Estimates for ideal, clean interfaces

compound; method; remark; ideal work of separation (W_sep) [J/m2]
R-3m BaTiF6(10-10) on I4/mmm OsAl2(001); ML-r2SCAN+rVV10; -; 0.94
LaZn5(10-10) [P6/mmm]/LaH2(110) [Fm-3m]; ML-r2SCAN+rVV10; -; 1.86
Fm-3m ScB12(111) on Fd-3m TiW(110) [bcc (110)]; ML-r2SCAN+rVV10; -; 6.36
HfO2(10-1) [P21/c]/RbTbSe2(10-11) [R-3m]; ML-r2SCAN+rVV10; -; 0.78
CuSe2(001) [Pnnm]/TaNi2(110) [I4/mmm]; ML-r2SCAN+rVV10; -; 3.16
DyH2(111) [Fm-3m]/SmRh(111) [Pm-3m]; ML-r2SCAN+rVV10; -; 2.13
TaN(10-10) [P-6m2]/Ag(110) [Fm-3m]; ML-r2SCAN+rVV10; -; 1.53
Ti6O(0001) [P-31c]/KCl(100) [Fm-3m]; ML-r2SCAN+rVV10; this method failed a lab check: work of separation; 0.5